Surrogate-model predictions

With ML-HSE06, we obtain for substitutional Ca on the Al sublattice next to Si replacing an Al atom in theta-Al2O3 (remark: shallow levels aren't counted) a 0/-2 thermodynamic level (from VBM) of 6.52 eV.

With ML-HSE06, we obtain for substitutional zinc on the indium sublattice beside chlorine at an oxygen site in bixbyite In2O3 a binding energy (positive if they attract) (Fermi level at the conduction band's bottom) of 1.1 eV.

Calculations on a complex of substitutional arsenic on the indium sublattice and magnesium substituting for indium in zinc-blende InP (F-43m) with ML-predicted HSE06 yield a charge-neutral pair binding energy of 1.26 eV.

Calculations on the Be_Zn-Nb_Zn complex in zinc-blende ZnSe (F-43m) with ML-predicted HSE06 yield a neutral-state association energy of 0.11 eV.

Calculations on the Si_Ti substitutional defect adjacent to a single Cu atom replacing Ti in anatase TiO2 with estimated HSE06 yield an energy gain upon Cu_Ti(0) + Si_Ti(+1) → Cu_Ti–Si_Ti(+1) of 0.67 eV.

Calculations on gold replacing a silicon atom paired with a copper atom at an interstitial site in diamond cubic Si (Fd-3m) with ML-HSE06 yield a binding energy for all-neutral constituents of 1.22 eV.

Calculations on substitutional P on the Zr sublattice paired with Ti replacing a Zr atom in m-ZrO2 with ML-estimated HSE06 yield a binding energy (attraction positive) for P_Zr(+1) + Ti_Zr(-1) → P_Zr–Ti_Zr(0) of 0.51 eV.

Calculations on a nearest-neighbor pair of a niobium atom occupying a molybdenum site and substitutional boron on the molybdenum sublattice in molybdenite (MoS2) (P63/mmc) with estimated HSE06 yield a complex binding energy, B_Mo(-1) + Nb_Mo(-1) → B_Mo–Nb_Mo(-2) of -0.34 eV.

Calculations on Lu migration by the interstitial mechanism in SiC (F-43m) (3C, charge +3) with surrogate r2SCAN yield a hopping barrier for long-range diffusion of 2.72 eV.

Calculations on the F_O-Sn_Sc complex in cubic Sc2O3 with ML-estimated HSE06 (remark: shallow levels aren't counted) yield an energy of the 0/-2 transition above the valence band top of 5.32 eV.

With estimated r2SCAN, we obtain for the interstitial Mo atom in the +1 charge state in GaSb (zinc-blende) an energy barrier for diffusion (excluding formation) of 1.05 eV.

With estimated hybrid DFT (HSE06), we obtain for the complex formed by C substituting for O and a vanadium interstitial in monoclinic hafnium oxide (P2_1/c) (remark: shallow levels aren't counted) a transition level above valence band (+5/+3) of 1.99 eV.